| Crystal | Space group | Case | Functional | Result |
|---|---|---|---|---|
| LaAlCrO6 | P-31c | - | ML-r²SCAN | energy separation between the two lowest conduction bands 0.02 eV |
| PdBa$_2$S$_4$ | P2$_1$/c | - | ML-r2SCAN + spin-orbit coupling | spin-splitting energy ΔE (VB) 0.00 meV |
| Ba$_2$La | Pnma | - | ML-r²SCAN | interband contribution to ε$_2$ at 1 eV 31.5 |
| Cs$_3$ReH$_8$ | I-42m | - | ML-r2SCAN shifted to the HSE06 gap | ideal solar cell efficiency for a 0.5 μm thick absorber with direct absorption only 1.2 % |
| ThZr$_3$Ni$_2$ | Fmm2 | - | ML-r²SCAN | real dielectric function ε$_1$(633 nm) -9.7 |
| Ba$_4$Nb$_{12}$O$_{19}$ | I4/mmm | - | ML-r²SCAN | elastic modulus (E) 261 GPa |
| La$_2$TiO$_5$ | P-43m | (110) facet | ML-r²SCAN | estimated surface bandgap E$_g$ 3.57 eV |
| SrKIrF$_6$ | P-31c | - | ML-r2SCAN shifted to the HSE06 gap | ideal solar cell efficiency for a 0.5 μm thick absorber with direct absorption only 0.0 % |
| Mg4Pt | Pbam | - | ML-r²SCAN | density of states at the Fermi level with spin-orbit coupling 0.353 per eV per atom |
| RbMnP | P4/nmm | - | ML-r²SCAN | lattice vibrational free energy at 50 K 29.6 meV/atom |
| Ca(N$_3$)Cl | P2$_1$/m | - | ML-HSE | net magnetic moment μ 0.000 Bohr magnetons per atom |
| Co$_3$Au$_7$ | C2/m | - | ML-r²SCAN | plasmonic quality factor −ε$_1$/ε$_2$ at 633 nm 0.57 |
| Ca$_2$SrGe$_2$O$_7$ | P-1 | - | ML-r²SCAN | estimated band gap volume deformation potential -3.64 eV |
| Mg$_2$Pd$_6$SnB | R-3m | - | ML-r²SCAN | R$_{min}$ at the reflectivity dip 50.2 % |
| CaTi$_2$O$_5$ | C2/c | temperature: 300 K | ML-r²SCAN | κ$_L$ at 100 nm grain size 2.94 W m⁻¹ K⁻¹ |
| Ba$_4$Sr$_2$Si$_3$Se$_{12}$ | P2$_1$/c | - | ML-r2SCAN+rVV10 | c-axis hole mass m$_h$,c 2.46 m0 |
| TaNb7I8 | Ia-3d | - | ML-r2SCAN+rVV10 | lattice vibrational free energy at 100 K 18.9 meV/atom |
| Zr$_2$Ru$_5$B$_4$ | Fmmm | - | ML-r²SCAN | VLT (10 nm film) 22.2 % |
| LaRhAl$_4$ | Pmma | - | ML-r²SCAN | density ρ 5.12 g cm⁻³ |
| Y$_6$Rh$_2$In | Immm | - | ML-r²SCAN | interband contribution to ε$_2$ at 0.75 eV 43.2 |
| Tl$_3$EuCl$_5$ | I4/mcm | - | ML-r2SCAN+U+rVV10 | in-plane (ab) electron effective mass 0.82 m0 |
| C$_{14}$H$_6$ZnKN$_2$O$_8$ | P3m1 | - | ML-r2SCAN+rVV10 | bandgap pressure coefficient α$_P$ -25 meV/GPa |
| Dy(0001) [P6$_3$/mmc]/TbMg(110) [Pm-3m] interface | - | - | ML-r2SCAN+rVV10 | CPD -0.35 eV |
| Hf$_6$ScZnIn$_2$N$_3$ | P-1 | - | ML-r²SCAN | cohesion energy 5.95 eV/atom |